RaMn3(P2O7)2 in P2_1/c, (100) surface, from the bulk band edges
functional: ML-r2SCAN+U
ionization potential (IP): 6.7 eV

calcium imide in P6/m, (10-10) surface, from the bulk band edges
functional: ML-DFT (r2SCAN)
ionization potential (IP): 3.5 eV

Cd3Sb4(N2H4)2(OH)2S8 in P-1, (010) surface, from the bulk band edges
functional: ML-hybrid DFT (HSE06)
ionization potential (IP): 6.2 eV

NaTl3Cr2O8 in P-3m1, (0001) surface, from the bulk band edges
functional: ML-DFT (r2SCAN)
ionization potential (IP): 5.7 eV

CaCdSi2P4 in C2, (102) surface, from the bulk band edges
functional: ML-hybrid DFT (HSE06)
ionization potential (IP): 5.2 eV

CaRu2O6 in Pca21, (010) surface, from the bulk band edges
functional: ML-DFT (r2SCAN)
ionization potential (IP): 6.0 eV

Hf2O(SO4)3 in R-3c, (11-20) surface, from the bulk band edges
functional: ML-hybrid DFT (HSE06)
ionization potential (IP): 10.3 eV

La2ZnSiO6 in P21/c, (13-1) surface, from the bulk band edges
functional: ML-hybrid DFT (HSE06)
ionization potential (IP): 6.8 eV

Mg3Zr2As4P3O24 in P2_1/c, (100) surface, from the bulk band edges
functional: ML-hybrid DFT (HSE06)
ionization potential (IP): 7.8 eV

KMnBiF in P4/nmm, (110) surface, from the bulk band edges
functional: ML-hybrid DFT (HSE06)
ionization potential (IP): 3.7 eV

BaVO3 in I4/mmm, (001) surface, from the bulk band edges
functional: ML-DFT (r2SCAN)
ionization potential (IP): 2.3 eV

HgPO3F in P-1, (011) surface, from the bulk band edges
functional: ML-DFT (r2SCAN)
ionization potential (IP): 7.9 eV

Hf6Ga3Bi2Ru2O23 in P312, (0001) surface, from the bulk band edges
functional: ML-r2SCAN+U
ionization potential (IP): 4.5 eV

Hf3Sn3N4O6 in P4/ncc, (112) surface, from the bulk band edges
functional: ML-DFT (r2SCAN)
ionization potential (IP): 5.5 eV

CrAsF6 in C2/m, (100) surface, from the bulk band edges
functional: ML-hybrid DFT (HSE06)
ionization potential (IP): 8.3 eV

YTa3N6 in P2_1/m, (001) surface, from the bulk band edges
functional: ML-hybrid DFT (HSE06)
ionization potential (IP): 5.6 eV